Task: estimate the ML-HSE06 result for the point defect Vac_O in YAgO₂ (yttrium silver oxide) (P6₃/mmc) (remark: further charges may be stable).
Answer: transition level above valence band (+1/0) 1.67 eV

Q: What does ML-r2SCAN+rVV10 give for In(101) on IrO2(101) (rutile structure) (remark: this method failed a lab check)?
A: The work of separation is 2.13 J/m².

Task: estimate the ML-r2SCAN+rVV10 result for La₆TcBr₁₀ (lanthanum technetium bromide) (P4/m).
Answer: hole mass 2.69 m_e

Task: estimate the ML-r2SCAN with HSE06 band edges result for RhSn in contact with Ga₂AsP(001) (remark: this method failed a lab check).
Answer: electron barrier 1.17 eV